Properties predicted by machine learning for known or invented materials (not simulated directly).

According to ML-DFT (r2SCAN), amorphous SiO2/HfO2 with an oxide layer of W, at 10.9×10¹⁴ cations/cm² (remark: a learned potential made the glass; this method failed a lab check; the HfO2 is largely crystalline) has a change in threshold voltage of -0.222 V. According to ML-DFT (r2SCAN), amorphous SiO2/HfO2 with an oxide layer of 50% Ac and 50% Th (remark: a learned potential made the glass; this method failed a lab check; the HfO2 is largely crystalline) has a change in threshold voltage of -0.509 V. According to ML-DFT (r2SCAN), a stack with a mixed oxide of cerium (75%) and tellurium (25%) between amorphous SiO2 and amorphous HfO2 (remark: a learned potential made the glass; this method failed a lab check; the HfO2 is largely crystalline) has a change in threshold voltage of -0.560 V. At the ML-DFT (r2SCAN) level, a stack with a mixed oxide of tantalum (50%) and indium (50%) between amorphous SiO2 and amorphous HfO2 (remark: a learned potential made the glass; this method failed a lab check; the HfO2 is largely crystalline) shows a change in threshold voltage of -0.124 V. At the ML-DFT (r2SCAN) level, a stack with a mixed oxide of gadolinium (75%) and sodium (25%) between amorphous SiO2 and amorphous HfO2 (remark: a learned potential made the glass; this method failed a lab check; the HfO2 is largely crystalline) shows a change in threshold voltage of -0.849 V. According to ML-DFT (r2SCAN), amorphous SiO2/HfO2 with a mixed-oxide dipole layer (50% Ac, 50% Sc, 3.6×10¹⁴ cations/cm²) (remark: a learned potential made the glass; this method failed a lab check; the HfO2 is largely crystalline) has a change in threshold voltage of -0.413 V. According to ML-DFT (r2SCAN), amorphous SiO2/HfO2 with an oxide layer of 75% P and 25% Po (remark: a learned potential made the glass; this method failed a lab check; the HfO2 is largely crystalline) has a change in threshold voltage of -1.000 V. At the ML-DFT (r2SCAN) level, a stack with a mixed oxide of lutetium (50%) and titanium (50%) between amorphous SiO2 and amorphous HfO2 (remark: a learned potential made the glass; this method failed a lab check; the HfO2 is largely crystalline) shows a change in threshold voltage of -0.091 V. At the ML-DFT (r2SCAN) level, amorphous SiO2/HfO2 with an oxide layer of 75% Sc and 25% Y (remark: a learned potential made the glass; this method failed a lab check; the HfO2 is largely crystalline) shows a change in threshold voltage of -0.188 V. According to ML-DFT (r2SCAN), a stack with a mixed oxide of silver (75%) and lutetium (25%) between amorphous SiO2 and amorphous HfO2 (remark: a learned potential made the glass; this method failed a lab check; the HfO2 is largely crystalline) has a change in threshold voltage of -0.870 V. According to ML-DFT (r2SCAN), a stack with a mixed oxide of scandium (75%) and cerium (25%) between amorphous SiO2 and amorphous HfO2 (remark: a learned potential made the glass; this method failed a lab check; the HfO2 is largely crystalline) has a change in threshold voltage of -0.304 V. At the ML-DFT (r2SCAN) level, a stack with a mixed oxide of lead (75%) and praseodymium (25%) between amorphous SiO2 and amorphous HfO2 (remark: a learned potential made the glass; this method failed a lab check; the HfO2 is largely crystalline) shows a change in threshold voltage of -0.842 V. At the ML-DFT (r2SCAN) level, amorphous SiO2/HfO2 with an oxide layer of 75% Ta and 25% Tm (remark: a learned potential made the glass; this method failed a lab check; the HfO2 is largely crystalline) shows a change in threshold voltage of -0.092 V. According to ML-DFT (r2SCAN), a stack with a mixed oxide of tantalum (75%) and protactinium (25%) between amorphous SiO2 and amorphous HfO2 (remark: a learned potential made the glass; this method failed a lab check; the HfO2 is largely crystalline) has a change in threshold voltage of -0.211 V. According to ML-DFT (r2SCAN), amorphous SiO2/HfO2 with an oxide layer of 50% Ag and 50% Lu, at 10.9×10¹⁴ cations/cm² (remark: a learned potential made the glass; this method failed a lab check; the HfO2 is largely crystalline) has a change in threshold voltage of -0.804 V. At the ML-DFT (r2SCAN) level, a stack with a mixed oxide of lanthanum (75%) and samarium (25%) between amorphous SiO2 and amorphous HfO2 (remark: a learned potential made the glass; this method failed a lab check; the HfO2 is largely crystalline) shows a change in threshold voltage of -0.613 V.